| Compound | Symmetry | Theory | Hyperbolic spectral bandwidth Δ(ħω) [eV] |
|---|---|---|---|
| tetragonal Mg2Pt5B2Ga | P4/mbm | ML-r²SCAN | 0.000 |
| rhombohedral YHf5NiIr3Rh | R-3m | ML-r²SCAN | 0.000 |
| orthorhombic La2TiGa5IrPt6 | Amm2 | ML-r²SCAN | 0.000 |
| hexagonal ThPt2Sn | P63/mmc | ML-r²SCAN | 0.000 |
| trigonal Ba3InRu2O9 | P-3m1 | ML-r²SCAN | 0.063 |
| tetragonal Al4SbPt8 | I4/mmm | ML-r²SCAN | 0.000 |
| monoclinic Gd2Y3Zr10Ga5 | C2/m | ML-r²SCAN | 0.000 |
| Cu6GaSi | Pmm2 | ML-r²SCAN | 0.000 |
| orthorhombic Sr2AgPdAu | Pca21 | ML-r²SCAN | 0.000 |
| tetragonal Pt11Mg | P4/nmm | ML-r²SCAN | 0.000 |
| monoclinic Zr2Fe2Co2InGa | Pm | ML-r²SCAN | 0.000 |
| orthorhombic La31Y3Ag4Rh18 | Cmme | ML-r²SCAN | 0.000 |